formula & functional & W$_{ad}$ (unrelaxed) [J/m^2] \\
\hline
1T-TaSe$_{2}$/monolayer GeS junction & ML-r2SCAN+rVV10 & 0.3 \\
Ag (111)/monolayer ZrNCl junction & ML-r2SCAN+rVV10 & 0.4 \\
Ni (111)/monolayer WSSe (Se side down) junction & ML-r2SCAN+rVV10 & 1.0 \\
Sn (100)/monolayer HfSe$_{2}$ junction & ML-r2SCAN+rVV10 & 0.4 \\
Cu (110)/monolayer GaS junction & ML-r2SCAN+rVV10 & 0.8 \\
monolayer InSe on Ti(10-11) & ML-r2SCAN+rVV10 & 5.2 \\
monolayer MoSSe (Se side down) on NiTe2 & ML-r2SCAN+rVV10 & 0.3 \\
Mo (110)/monolayer InSe junction & ML-r2SCAN+rVV10 & 4.1 \\
NbN (100)/monolayer WSi$_{2}$N$_{4}$ junction & ML-r2SCAN+rVV10 & 0.6 \\
Co (10-10)/monolayer phosphorene junction & ML-r2SCAN+rVV10 & 3.8 \\
Sn (100)/monolayer ZrS$_{3}$ junction & ML-r2SCAN+rVV10 & 0.4 \\
NiSi$_{2}$ (111)/monolayer MoTe$_{2}$ junction & ML-r2SCAN+rVV10 & 0.4 \\